Approximate values from a learned model (not simulated directly)

Compound, Symmetry, Functional, ΔH_f [eV per atom]
CsTlSn2Te4, P21/c, ML-r2SCAN+rVV10, -0.48